Estimated by a model fitted to DFT

Hf0.5Zr0.5O2 in hafnia's polar orthorhombic form, with Hf and Zr in alternate (001) planes, nearest-neighbor pair of Si at a Zr site and La replacing a Hf atom
functional: ML-estimated HSE06
binding energy, neutral complex from neutral partners: 0.99 eV

wurtzite AlN, extra, interstitial Fe atom beside Hf substituting for Al
functional: ML-HSE06
remark: shallow levels aren't counted
transition level above valence band (+1/0): 4.62 eV

SiO2, Ba interstitial carrying total charge +2, α-quartz
functional: surrogate HSE06
migration enthalpy: 0.45 eV

GaP, Pd in interstitial configuration with charge 0, zinc-blende
functional: estimated r2SCAN
energy barrier for diffusion (excluding formation): 0.44 eV

4H-SiC (P63mc), extra Fe atom between lattice sites and an interstitial Li atom on neighbouring sites
functional: ML-HSE06
remark: shallow levels aren't counted
transition level above valence band (+1/-1): 2.95 eV

anatase TiO2, Zr_Ti-Ti_i pair
functional: surrogate HSE06
fixed-charge binding energy (q = +3): -0.01 eV

wurtzite ZnO (P63mc), one Co atom in an interstitial position and a single Cl interstitial on neighbouring sites
functional: ML-predicted HSE06
binding energy of the pair in charge state +2: -0.29 eV

monoclinic ZrO2, Sc on the Zr site paired with a Zr vacancy
functional: ML-estimated HSE06
binding energy (positive if they attract) (between neutral defects): -0.2 eV

C (Fd-3m), Zr on the C site beside substitutional Be on the C sublattice
functional: ML-estimated HSE06
binding energy of the complex formed via Be_C(-2) + Zr_C(0) → Be_C–Zr_C(-2): -0.81 eV

zinc-blende GaAs, Na_Ga-H_i complex
functional: ML-predicted HSE06
remark: shallow levels aren't counted
thermodynamic 0/-1 level above the valence band: 0.07 eV

α-GaN, sulfur replacing a nitrogen atom paired with a missing gallium atom
functional: ML-predicted HSE06
reaction energy gain for S_N(+1) + v_Ga(0) → S_N–v_Ga(+1): 1.83 eV

LiTaO3, W interstitial in charge state 0, rhombohedral
functional: surrogate r2SCAN
activation energy for migration: 1.6 eV

HfO2 (Pca21), single Ta atom replacing Hf with an interstitial N atom as its nearest neighbour
functional: estimated HSE06
pair binding energy (Ta_Hf(+1) + N_i(+1) → Ta_Hf–N_i(+2)): 0.02 eV

Al2O3, Cu_Al-V_Al pair carrying total charge -5, θ-phase
functional: surrogate HSE06
migration barrier: 2.18 eV

MoS2, Cu interstitial carrying total charge 0, bulk 2H
functional: estimated r2SCAN
activation energy for migration: 0.56 eV

zircon-type ZrSiO4, Cd at a site normally held by Si as a nearest neighbour of one N atom in place of a host O atom
functional: surrogate HSE06
remark: shallow levels aren't counted
+2/+1 thermodynamic level (from VBM): 1.79 eV

HfSiO4 (I41/amd), complex of B replacing a Si atom and Ga replacing a Si atom
functional: surrogate HSE06
neutral binding energy: 0.92 eV

Si, S at a substitutional site neighboring a vanadium interstitial defect
functional: ML-estimated HSE06 hybrid DFT
E_bind (S_{Si}¹⁺ + vanadium_{i}¹⁺ ⇌ (S_{Si}-vanadium_{i})²⁺, isolated defects minus complex): 0.74 eV

zinc-blende BAs, nearest-neighbor pair of a F interstitial and a N_As substitution
functional: surrogate HSE06
defect-pair binding energy for N_As(0) + F_i(+1) → N_As–F_i(+1): 1.06 eV

tetragonal GeO2, C occupying one Ge site immediately neighbouring substitutional Si on the Ge site
functional: ML-predicted HSE06
remark: shallow levels aren't counted
transition level above valence band (+1/0): 0.38 eV

A-La2O3, one Ge atom in place of a host La atom directly beside a single Se atom replacing O
functional: ML-estimated HSE06
remark: shallow levels aren't counted
ε(+3/+1) above the valence band maximum: 1.54 eV

β-Ga2O3, Sr on Ga's site next to Zr on Ga's site
functional: ML-HSE06
pair binding energy for a Fermi level at the conduction band's bottom: 0.5 eV

Ru (P63/mmc), Li(Ru) diffusing via V(Ru), hcp
functional: ML-predicted r2SCAN
migration enthalpy: 1.98 eV

bixbyite In2O3 (Ia-3), Ca substituting for In and N on the O sublattice side by side
functional: ML-estimated HSE06
remark: shallow levels aren't counted
ε(+2/+1) − E_V: 1.76 eV

crystalline InGaZnO4, with Ga and Zn ordered in rows, substitutional W on the In site as a nearest neighbour of Nb at a site normally held by Zn
functional: ML-estimated HSE06
stabilization energy of the pair in Nb_Zn(+2) + W_In(+1) → Nb_Zn–W_In(+3): -0.39 eV

ZnSe (F-43m), In interstitial [+3], zinc-blende
functional: ML-estimated r2SCAN
migration barrier: 1.25 eV

zinc-blende SiGe (F-43m), Be_Ge-H_i pair, an ordered alloy
functional: ML-predicted HSE06
neutral complex dissociation energy: 2.08 eV